Estimates, from a fitted model

MoFeMgO<sub>4</sub> (space group Fd-3m) (RT): ML-estimated lattice constant a = 10.27 angstroms